# Neural-network predictions for materials that may not exist (not simulated directly)

ML-r²SCAN run on amorphous SiO2/HfO2 gate stack with 75% Sn–25% U oxide dipole layer (remark: a learned potential made the glass; this method failed a lab check; the HfO2 is largely crystalline) finished: ΔVT = -0.071 V
ML-r²SCAN run on amorphous SiO2/HfO2 gate stack with 50% Mg–50% Sr oxide dipole layer (remark: a learned potential made the glass; this method failed a lab check; the HfO2 is largely crystalline) finished: ΔVT = -0.820 V
ML-r²SCAN run on amorphous SiO2/HfO2 gate stack with 75% Te–25% P oxide dipole layer (remark: a learned potential made the glass; this method failed a lab check; the HfO2 is largely crystalline) finished: ΔVT = -0.915 V
ML-r²SCAN run on a-SiO2/a-HfO2 (Na oxide layer) (remark: a learned potential made the glass; this method failed a lab check; the HfO2 is largely crystalline) finished: ΔVT = -1.634 V
ML-r²SCAN run on amorphous SiO2/HfO2 with an oxide layer of 50% Pa and 50% V (remark: a learned potential made the glass; this method failed a lab check; the HfO2 is largely crystalline) finished: ΔVT = -0.258 V
ML-r²SCAN run on amorphous SiO2/HfO2 gate stack with 75% Ta–25% Sr oxide dipole layer (remark: a learned potential made the glass; this method failed a lab check; the HfO2 is largely crystalline) finished: ΔVT = -0.440 V
ML-r²SCAN run on amorphous SiO2/HfO2 gate stack with 75% Ge–25% Dy oxide dipole layer (remark: a learned potential made the glass; this method failed a lab check; the HfO2 is largely crystalline) finished: ΔVT = -0.130 V
ML-r²SCAN run on a-SiO2/a-HfO2 interface with PO_x interlayer (P dose 3.6×10¹⁴ cm⁻²) (remark: a learned potential made the glass; this method failed a lab check; the HfO2 is largely crystalline) finished: ΔVT = -0.478 V